Approximate values from a learned model for possibly hypothetical materials:

ML-r2SCAN meta-GGA run on Th6ZnInAu11 in P-6m2 finished: resistivity at 300 K = 63 μΩ cm
ML-r2SCAN meta-GGA run on crystalline WYN2 on a-Al2O3 (remark: a learned potential made the glass) finished: unrelaxed work of separation = 1.85 J/m²
ML-r2SCAN meta-GGA run on ClTcF7 in C2/c finished: mean electron mass = 25.0 electron masses
ML-r2SCAN meta-GGA run on Mg14InBi in P-6m2 finished: bulk modulus = 41.5 GPa
ML-HSE06, on the structure from r2SCAN run on C16H14N2NiO5 in P-1 finished: electronic permittivity = 2.97
ML-r2SCAN meta-GGA run on CaZn2Al6(210) slab in P4/mmm finished: work function = 3.95 eV
ML-r2SCAN+rVV10 run on Ca2CuO2Br in R-3m finished: hole mass = 16.3 m_e
ML-r2SCAN meta-GGA run on LiHgO in C2/m finished: estimated band gap = 1.71 eV